Machine-learning estimates, not calculations

Ba2CaWO6 (001) grown on CuRhO2 (01-12); ML-estimated r2SCAN+rVV10; separation work 1.88 J m⁻²
Ho (10-11) grown on Tm (10-10); ML-estimated r2SCAN+rVV10; separation work 2.22 J m⁻²
TiSe (10-10) grown on TiS3 (101); ML-estimated r2SCAN+rVV10 (remark: this method failed a lab check: work of separation); separation work 0.71 J m⁻²
PdCoO2 (01-12) grown on Pt (110); ML-estimated r2SCAN+rVV10; separation work 2.56 J m⁻²
ZnAl2O4 (110) grown on Ge3N4 (10-10); ML-estimated r2SCAN+rVV10; separation work 2.93 J m⁻²
Pt (100) grown on RuB2 (110); ML-estimated r2SCAN+rVV10; separation work 4.84 J m⁻²
ZrC (100) grown on KO (110); ML-estimated r2SCAN+rVV10 (remark: this method failed a lab check: work of separation); separation work 0.8 J m⁻²
CoSi2 (110) covered by K (110); ML-estimated r2SCAN+rVV10 (remark: this method has passed no lab check, and failed one on pairs that react); ideal work of separation (W_sep) 1.28 J m⁻²
Pm-3n Cr3Si(100) on P63/mmc RhTe(10-10); ML-estimated r2SCAN+rVV10; separation work 2.61 J m⁻²
Pm-3m ScPt3(100) on Fm-3m ThP(100); ML-estimated r2SCAN+rVV10; separation work 3.37 J m⁻²
BaO2 (110) grown on PtS (101); ML-estimated r2SCAN+rVV10; separation work 0.84 J m⁻²
CaHBr (001) grown on NaLuS2 (10-14); ML-estimated r2SCAN+rVV10; separation work 0.49 J m⁻²
Fe (100) grown on SrTiN2 (001); ML-estimated r2SCAN+rVV10 (remark: this method failed a lab check: work of separation); separation work 0.74 J m⁻²
Pm-3n V3Si(100) on P63/m Nb3S4(11-20); ML-estimated r2SCAN+rVV10; separation work 2.22 J m⁻²
P-6m2 MoC(10-10) on I4/mcm RbN3(001); ML-estimated r2SCAN+rVV10 (remark: this method failed a lab check: work of separation); separation work 1.27 J m⁻²
Be(0001) on CeO2(111) (fluorite structure); ML-estimated r2SCAN+rVV10 (remark: this method failed a lab check: a work of adhesion's change between two substrates); ideal work of separation (W_sep) 1.79 J m⁻²